Values estimated by a neural network for materials that may not exist:

| Compound | Theory | Remark | Predicted Tauc bandgap Eg [eV] |
|---|---|---|---|
| a-Si0.64Ti0.24Sr0.12O1.88 | ML-r2SCAN with HSE06's shift | a learned potential made the glass; this method failed a lab check | 4.68 |